- Se₂Te (space group P31m, no. 157), (112̄0) face: ML-RPBE CO adsorption energy (RPBE) 0.01 eV